Neural-network predictions for real and hypothetical materials (not simulated directly)

[ML-r2SCAN] triclinic Ho₃NbGa₆Rh₁₀O₃₁ [P1̄, #2]: ε_s = 17.2
[ML-HSE06] triclinic HgPSeS₂(011) surface [P1̄, #2], from the bulk band edges: IP = 6.41 eV
[ML-RPBE] rhombohedral LiScS₂(0001) surface [R3̄m, #166]: RPBE adsorption energy of H = 1.63 eV
[ML-r²SCAN+rVV10] orthorhombic Rb₂PdBr₃F [Amm2, #38]: electron effective mass m* = 0.94 m0
[an ML model of a dielectric-dependent hybrid + SOC] β-Al₁.₂₅In₀.₅Ga₀.₂₅O₃/β-AlIn₀.₂₅Ga₀.₇₅O₃ heterostructure on β-Al₀.₇₅Ga₁.₂₅O₃(2̄01) (remark: this method failed a lab check): conduction band offset of β-AlIn₀.₂₅Ga₀.₇₅O₃ with respect to β-Al₁.₂₅In₀.₅Ga₀.₂₅O₃ = 0.05 eV
[ML-r²SCAN+rVV10] In(110) [I4/mmm]/Mg₂NF(001) [I4₁/amd] (remark: this method failed a lab check): work of separation = 0.72 J/m^2
[ML-r2SCAN] Pt host with Te solute at T = 500 K: Gibbs energy of GB segregation = -0.78 eV
[ML-r²SCAN+rVV10] amorphous hafnium lutetium oxynitride (Hf₀.₈₆Lu₀.₁₄O₁.₂₈₇N₀.₄₂₉) (remark: a learned potential made the glass): E = 154 GPa
[ML-r²SCAN+rVV10 with HSE06 band edges] rhombohedral CdAlPS [R3m, #160], P vacancy defect (Vac_{P}) (remark: further charges may be stable): (1+/0) CTL above the VBM = 1.65 eV
[ML-r2SCAN] largely disordered PtTi gate on a-SiO₂ (remark: a learned potential made the glass; this method failed a lab check): effective work function = 3.93 eV
[ML-r2SCAN] amorphous Co41Y30Ta29 oxide (remark: a learned potential made the glass): zero-frequency dielectric constant = 17.9
[ML-r2SCAN] monoclinic Y₂CaO₄(001) surface [C2/m, #12]: surface formation energy = 0.83 J/m^2